{"formula": "Au(110)–α-In2Se3 monolayer (tetrahedral In down) interface", "xc": "ML-r2SCAN+rVV10 with HSE06 band edges", "remark": "this method failed a lab check", "electron Schottky barrier [eV]": 0.31}
{"formula": "ZrTe2–ZrNCl monolayer interface", "xc": "ML-r2SCAN+rVV10 with HSE06 band edges", "remark": "this method failed a lab check", "electron Schottky barrier [eV]": 0.40}
{"formula": "NiAl(110)–WSi2N4 monolayer interface", "xc": "ML-r2SCAN+rVV10 with HSE06 band edges", "remark": "this method failed a lab check", "electron Schottky barrier [eV]": 1.64}
{"formula": "Tl(0001)–InSe monolayer interface", "xc": "ML-r2SCAN+rVV10 with HSE06 band edges", "remark": "this method failed a lab check", "electron Schottky barrier [eV]": 0.04}
{"formula": "Mg(0001)–α-In2Se3 monolayer (octahedral In down) interface", "xc": "ML-r2SCAN+rVV10 with HSE06 band edges", "remark": "this method failed a lab check", "electron Schottky barrier [eV]": -0.30}
{"formula": "monolayer SnSe on Pb(100)", "xc": "ML-r2SCAN+rVV10 with HSE06 band edges", "remark": "this method failed a lab check", "electron Schottky barrier [eV]": 0.65}
{"formula": "monolayer GeS on Pt(111)", "xc": "ML-r2SCAN+rVV10 with HSE06 band edges", "remark": "this method failed a lab check", "electron Schottky barrier [eV]": 1.17}
{"formula": "Pt(110)–BiOBr monolayer interface", "xc": "ML-r2SCAN+rVV10 with HSE06 band edges", "remark": "this method failed a lab check", "electron Schottky barrier [eV]": -0.24}
{"formula": "monolayer GaTe on ZrSiS", "xc": "ML-r2SCAN+rVV10 with HSE06 band edges", "remark": "this method failed a lab check", "electron Schottky barrier [eV]": 1.21}
{"formula": "Cu(111)–PdSe2 monolayer interface", "xc": "ML-r2SCAN+rVV10 with HSE06 band edges", "remark": "this method failed a lab check", "electron Schottky barrier [eV]": 0.91}
{"formula": "Cu(110)–phosphorene monolayer interface", "xc": "ML-r2SCAN+rVV10 with HSE06 band edges", "remark": "this method failed a lab check", "electron Schottky barrier [eV]": 0.44}
{"formula": "Ru(10-10)–WSi2N4 monolayer interface", "xc": "ML-r2SCAN+rVV10 with HSE06 band edges", "remark": "this method failed a lab check", "electron Schottky barrier [eV]": 0.64}